Machine-learning estimates, not calculations

{"compound": "ZB InP", "system": "nearest-neighbor pair of a Zr_In substitution and Ga in place of one P atom", "method": "ML-estimated HSE06", "binding energy (positive if they attract) (between neutral defects) [eV]": 1.16}